| crystal | space group | method | remark | result |
|---|---|---|---|---|
| a-HfO2 with a HfNi overlayer, interfacial oxygen 4.5 nm⁻² | - | ML-r²SCAN | a learned potential made the glass | unrelaxed work of adhesion 4.04 J m-2 |
| lithium orthomolybdate (Li2MoO4) | C2, no. 5 | ML-r2SCANh | - | static dielectric constant ε0 8.3 |
| Sn2AsRh5Pb3(010) | Imm2, no. 44 | ML-r²SCAN | - | workfunction 4.22 eV |
| a-Si0.59Al0.41O1.261N0.356 | - | ML-r²SCAN | a learned potential made the glass | low-frequency dielectric constant 6.57 |